Estimated by a model fitted to DFT

4H-silicon carbide (space group #186), $\mathrm{Vac_{Si}}$–$\mathrm{Cd_{Si}}$ complex
functional: ML-HSE
pairing energy (positive if bound) for Fermi energy at the valence band edge: 1.51 eV

theta-Al2O3 (space group C2/m), La on Al's site next to Sn on Al's site
functional: ML-estimated HSE
pairing energy (positive if bound) for ($\mathrm{La_{Al}}$–$\mathrm{Sn_{Al}}$)$^{-}$ formed from $\mathrm{La_{Al}}^{0}$ + $\mathrm{Sn_{Al}}^{-}$: 0.33 eV

Si2N2O (space group Cmc21), Ag on Si's site next to Al on Si's site
functional: ML-predicted HSE
pairing energy (positive if bound) for ($\mathrm{Ag_{Si}}$–$\mathrm{Al_{Si}}$)$^{2-}$ formed from $\mathrm{Ag_{Si}}^{-}$ + $\mathrm{Al_{Si}}^{-}$: -0.19 eV

rhombohedral lithium tantalate, bismuth diffusing interstitially, q=+5
functional: ML-predicted HSE
migration barrier: 3.72 eV